Neural-network predictions for possibly hypothetical materials (not first-principles results).

compound, space group, system, theory, remark, result
Ge2As2S7, Pc, "neutral S vacancy, S-rich", ML-r2SCAN meta-GGA, -, defect formation enthalpy ΔHf 0.83 eV
Ca3Ti4ZnF24, #148, -, ML-r2SCAN meta-GGA, -, static relative permittivity 6.8
interface between Pt (001) and N-terminated TaN (10−12) (tungsten carbide type), -, -, ML-r2SCAN+rVV10, this method failed a lab check, work of separation (WoS) 2.62 J/m²
Sc6Al2La, #69, -, ML-r2SCAN+rVV10, -, rigidity modulus 35.7 GPa
Zr3Ta18Nb3Hg5Cd(001) surface, #35, -, ML-RPBE, -, energy of adsorption of CO (GGA-RPBE) -0.43 eV
Tb6Co2Ga, Immm, (010) surface, ML-r2SCAN meta-GGA, -, DFT-r2SCAN adsorption energy of atomic nitrogen -2.51 eV
Ba3TeS2, #42, -, ML-r2SCAN+rVV10, -, estimated bandgap energy 2.07 eV
ErCo3Si2, #191, -, ML-r2SCAN meta-GGA, -, Drude plasma frequency 4.24 eV
ZnB12C2, #74, point defect Fe_Zn, ML-r2SCAN with HSE06 band edges, further charges may be stable, E(0/-) - E_VBM 2.17 eV
CuZn on Ge(001), -, -, ML-r2SCAN meta-GGA, -, areal energy density of the interface 1.01 J/m²
a-Al0.47Si0.45La0.08O1.725, -, -, an ML model of a learned potential, -, mass per unit volume 2.86 g/cc
C5H2F2B4, #19, -, ML-HSE06 hybrid DFT, -, estimated bandgap energy 3.78 eV
junction between Cd0.375Mg0.625Se0.0625Te0.9375 and Hg0.3125Cd0.6875S0.0625Te0.9375 on In0.625Al0.375Sb(001), -, -, ML-HSE06+SOC, this method failed a lab check, valence band offset ΔEv (positive if lower in Hg0.3125Cd0.6875S0.0625Te0.9375) -0.59 eV
ScSiTe3(10-10) surface, #162, -, ML-r2SCAN+rVV10, -, γ_surf 0.45 J/m²
TiS3 (001) (P21/m)/SrGd2O4 (100) (Pnma), -, -, ML-r2SCAN+rVV10 with HSE06 band edges, 4f levels left out, valence band offset ΔEv (positive if lower in SrGd2O4) -0.11 eV
Cu2WO6, #1, -, ML-r2SCAN meta-GGA, -, mh 4.1 m₀